Formula	Symmetry	System	Functional	Remark	Result
ErLaO3/gallium nitride stack	-	-	ML-r²SCAN with hybrid band edges	a learned potential made the glass; this method failed a lab check; 4f levels left out	electron barrier 1.57 eV
Ia-3 In2O3(100) on P31c Si3N4(10-10)	-	-	ML-r²SCAN+rVV10 with HSE06 band edges	-	valence offset (film less substrate) -1.27 eV
tetragonal AlGeMoO6	P42nm, tetragonal	-	ML-r²SCAN+U	-	hole mass 4.6 m_e
monoclinic LiSn2RuO7	C2/m, monoclinic	-	ML-r2SCAN	-	shear modulus 75 GPa
rhombohedral Ta4BiSb2Mo2O21	R-3, rhombohedral	migration of the O interstitial, ion charge: -2, path: the easiest	ML-HSE06 on a learned potential's paths	-	migration barrier 1.43 eV
trigonal Cs3LiMo2O8	P-3m1, trigonal	-	ML-r2SCAN	-	static dielectric constant 9.2
Fd-3m MgAl2O4(100) on P42/mnm PtO2(100)	-	-	ML-r²SCAN+rVV10	this method failed a lab check	work of separation 2.91 J/m²
monoclinic Yb8Mo9W3O48	P21/m, monoclinic	-	ML-HSE06	-	static dielectric constant 10.4